Machine-learning estimates, not calculations

At the ML-HSE06 level, S replacing a C atom beside O on the Si site in 4H-SiC (P63mc) shows a binding energy (Fermi level at mid-gap) of 2.05 eV.

At the ML-predicted HSE06 level, Sc on Si's site next to Sn on Si's site in c-Si (remark: shallow levels aren't counted) shows a ε(+1/0) above the valence band maximum of 0.28 eV.

At the ML-r2SCAN level, Cl on the O site paired with a O vacancy in the +1 charge state in La2O3 (hexagonal) shows a migration barrier of 2.56 eV.

At the ML-HSE06 level, a Cd atom occupying a W site paired with a Cu atom occupying a W site in 2H-WSe2 shows a binding energy of the neutral pair of 0.86 eV.

At the estimated r2SCAN level, interstitial Cd with charge +2 in C (Fd-3m) (diamond-cubic) shows a migration enthalpy of 2.56 eV.

According to ML-HSE06, the Cu_Ge-Cl_i pair in alpha-quartz GeO2 (P3121) has an association energy for Cu_Ge(-2) + Cl_i(0) → Cu_Ge–Cl_i(-2) of 2.97 eV.

According to ML-predicted HSE06, the Li_i defect with one Ni atom in an interstitial position as its nearest neighbour in monoclinic HfO2 has a charge-neutral pair binding energy of 0.63 eV.

According to surrogate HSE06, the first-neighbour pair formed by a single Mo atom replacing Zn and In at a site normally held by Zn in wurtzite ZnO (remark: shallow levels aren't counted) has a +3/+2 thermodynamic level (from VBM) of 1.42 eV.

At the ML-HSE06 level, F at a site normally held by Ca with one Zn atom in place of a host Ca atom as its nearest neighbour in CaF2 (Fm-3m) shows a binding energy for F_Ca(-3) + Zn_Ca(-1) → F_Ca–Zn_Ca(-4) of 0.74 eV.

According to ML-HSE06, a Sn_Al substitution beside O replacing a N atom in w-AlN (remark: shallow levels aren't counted) has a CBM-referenced depth of ε(+2/0) of 2.52 eV.

According to ML-predicted HSE06, a nearest-neighbor pair of a Li interstitial and a C atom occupying a Si site in α-quartz SiO2 has a pair binding energy (C_Si(0) + Li_i(+1) → C_Si–Li_i(+1)) of 0.23 eV.

According to ML-predicted HSE06, C on N's site next to Hf on B's site in cubic BN has a binding energy with the Fermi level at the conduction band's bottom of -0.34 eV.